Predictions of a model fitted to DFT for materials that may not exist.

We ran ML-r2SCAN+rVV10 on HoGaBr$_{6}$ in C2/m (T/K = 300) and found that its phonon thermal conductivity of the isotopically pure crystal is 0.57 W/mK.
When Ni$_{3}$Rh$_{2}$B$_{2}$ in C2/m is calculated with ML-DFT (r2SCAN), the bulk modulus B$_{0}$ is 242 GPa.
We ran ML-DFT (r2SCAN) on the (010) surface plane of Gd$_{3}$GaTa$_{12}$O$_{36}$ in Cm and found that its E$_{vac}$ − E$_{VBM}$ is 6.83 eV.
We ran ML-DFT (r2SCAN) on Ag2Al2GeO6 in C2/m and found that its bulk modulus B$_{0}$ is 128 GPa.
When TaVNiAl in F$\bar{4}$3m is calculated with ML-DFT (r2SCAN), the plasma energy ħω_p is 1.90 eV.
When CaMgAu in Pnma is calculated with ML-DFT (r2SCAN) (remark: without LO-TO splitting), the highest-frequency Γ mode without LO–TO splitting is 244 cm⁻¹.
We ran ML-r2SCAN+rVV10 with HSE06 band edges on GaS monolayer in contact with Cu$_{3}$Au(111) (remark: this method failed a lab check) and found that its n-type barrier height is 0.63 eV.
We ran ML-DFT (r2SCAN) on Sr$_{3}$CaAu in Cm and found that its plasma energy ħω_p is 2.07 eV.
When amorphous Se$_{0.76}$As$_{0.15}$Ge$_{0.09}$ is calculated with ML-r2SCAN+D3 (remark: a learned potential made the glass), the form. energy is -0.03 eV atom⁻¹.
We ran ML-DFT (r2SCAN) on the (10$\bar{1}$4) surface plane of Ba$_{2}$Al$_{2}$Si$_{2}$O$_{8}$Te in R$\bar{3}$ and found that its E$_{vac}$ − E$_{VBM}$ is 4.94 eV.
When the (213) surface plane of ordered HfGe$_{0.4}$Si$_{0.6}$O$_{4}$ in I$\bar{4}$ is calculated with ML-DFT (r2SCAN), the E$_{vac}$ − E$_{VBM}$ is 7.18 eV.
We ran ML-DFT (r2SCAN) on the (42-1) surface of Mn8Pd2Zn in C2/m and found that its work function Φ is 4.16 eV.